Estimates, from a fitted model

For each compound: ML-estimated heat of formation [eV/atom]; ML-estimated thermal conductivity [W/(m K)]
In0.973O0.05Te0.95: -0.41 0.83
YbSiPd: -0.9 14.8
KBrO2F2: -1.1 0.84
P4/mmm Pd2NiCo: -0.04 87
Zn3Au4S6F6: -1.1 1.38
FeGeO2: -1.4 4.44
K3CoF6: -2.7 1.68
S3Ge: -0.35 3.42
Ga7Co3: -0.26 16.4
In1.19Pd0.81: -0.58 63
La3Fe2: -0.01 1.72
Ge3Rh4: -0.53 9.0
Co2O3: -1.3 17.2
SiPNb: -0.79 14.8
I4/mmm La2Se3.32NiO0.83: -2.0 1.23
Im-3m Gd7As3: -1.0 2.17